# Learned estimates of DFT results for real and hypothetical materials (not first-principles results)

We ran ML-r²SCAN on monoclinic Hf2Ir3Au4 (C2/m, #12) and found that its compression modulus is 207 GPa. When rhombohedral V3Co (R-3m, #166) is calculated with ML-r²SCAN, the compression modulus is 207 GPa. We ran ML-r²SCAN on tetragonal Hf2Zn5GaPdPt9 (P-42m, #111) and found that its compression modulus is 199 GPa. We ran ML-r²SCAN+rVV10 on orthorhombic ZnCu3Pd3F17 (Pca2_1, #29) and found that its compression modulus is 69 GPa. We ran ML-r²SCAN on trigonal SrYIO6 (P-31c, #163) and found that its compression modulus is 87 GPa. When TmPd2O4 (C2/c) is calculated with ML-r²SCAN+U, the compression modulus is 175 GPa. We ran ML-r²SCAN on orthorhombic Sr2TiSiO6 (P2_12_12_1, #19) and found that its compression modulus is 117 GPa. When triclinic ordered Al1.75In0.25Se1.25S1.75 (P-1, #2) is calculated with ML-r²SCAN+rVV10, the compression modulus is 27.3 GPa.